Surrogate-model predictions

| Formula | Theory | Remark | Ideal work of separation [J/m^2] |
|---|---|---|---|
| Fm-3m Fe3Si(111) deposited on R-3m NiCl2(0001) | estimated r2SCAN+rVV10 | this method failed a lab check: work of separation | 0.34 |
| V(110)/MoO2(100) stack | estimated r2SCAN+rVV10 | this method has passed no lab check, and failed one on pairs that react | 3.95 |
| Cmcm CrB(010) deposited on P4/nmm AgLaOS(001) | estimated r2SCAN+rVV10 | this method failed a lab check: work of separation | 2.3 |
| I4/mmm NbGa3(001) deposited on Pm-3m K3AuO(100) | estimated r2SCAN+rVV10 | this method failed a lab check: work of separation | 0.79 |
| Fm-3m RbCl(110) deposited on Cmc2_1 Sr2Nb2O7(010) | estimated r2SCAN+rVV10 | - | 0.49 |
| P-6m2 InSe(0001) deposited on Fm-3m BaF2(111) | estimated r2SCAN+rVV10 | - | 0.22 |
| Fm-3m PrH2(111) deposited on P6_3/mmc Nb2AlC(0001) | estimated r2SCAN+rVV10 | - | 2.58 |
| Cmc21 ZrGeTe4(010) on P-4m2 InGaP2(100) [zincblende (110)] | estimated r2SCAN+rVV10 | - | 0.42 |
| Pa-3 PdAs2(100) deposited on Im-3m Nb(110) | estimated r2SCAN+rVV10 | - | 3.53 |
| P6_3/mmc Tc(10-10) deposited on P6_3/mmc Sr(10-10) | estimated r2SCAN+rVV10 | - | 2.25 |
| Fm-3m Al(110) deposited on Fm-3m Rb2Te(110) | estimated r2SCAN+rVV10 | this method failed a lab check: work of separation | 0.43 |
| Fm-3m LaTe(100) deposited on F-43m SiC(110) | estimated r2SCAN+rVV10 | this method failed a lab check: work of separation | 2.17 |
| R-3m Bi2Te2S(0001) on P-3m1 BaMg2P2(0001) | estimated r2SCAN+rVV10 | - | 0.58 |
| P6_3mc CdS(11-20) deposited on R-3m RbLaO2(0001) | estimated r2SCAN+rVV10 | - | 0.29 |
| RuAl(110)/B-terminated TiB2(0001) stack | estimated r2SCAN+rVV10 | this method has passed no lab check, and failed one on pairs that react | 4.98 |
| Fm-3m Rh2P(111) on P63/mmc Lu(10-10) | estimated r2SCAN+rVV10 | - | 3.64 |